To the reader: each result here is what a machine-learned model estimates the named functional would give, not a calculation or measurement. Some random noise has been added.

The predicted relaxed film-substrate work of separation for W(110) on Nb2C(0001) with 3.5e14 Cr atoms per square centimetre between them (remark: this method has passed no lab check, and failed one on pairs that react), using surrogate r2SCAN+rVV10, is 4.5 J/m².
Note on K(110) bonded to WSi2(001) with Ti at 11.4 atoms per nm² in between (remark: this method has passed no lab check, and failed one on pairs that react): interfacial work of separation (both surfaces relaxed, impurity retained by the one that binds it more strongly) with surrogate r2SCAN+rVV10 is about 1.0 J/m².
We consider baddeleyite-type ZrO2(111) coated with In(101), with 6.1e14 atoms/cm² of S at the boundary (remark: this method failed a lab check: a work of adhesion's change between two substrates), for which the surrogate r2SCAN+rVV10 relaxed work of adhesion is about 0.75 J/m².
Q: What is the surrogate r2SCAN separation energy per unit area (after relaxation, impurity kept on the side that minimizes the energy) for the Rh(001)-on-Ti2N(111) interface carrying 14.0 F atoms per square nanometre (remark: not checked against measurements)? A: about 0.2 J/m².
Modelling an interface holding 6.5 atoms of Mn per square nanometre between NiAl(110) and MoSi2(001) (remark: not checked against measurements) with surrogate r2SCAN, one finds that the relaxed work of separation (impurity left on the energetically preferred surface) is 2.68 J/m².
Surrogate r2SCAN interfacial work of separation for a layer of Sr(001) on a substrate of YSi(010) with F at a coverage of 0.44 ML sandwiched between them (remark: not checked against measurements): about 1.21 J/m².
What does surrogate r2SCAN give for the impurity-modified work of separation of the W(110)/baddeleyite-type HfO2(001) junction incorporating Cl impurities at 8.8e14 cm⁻² (remark: not checked against measurements)? 0.04 J/m².
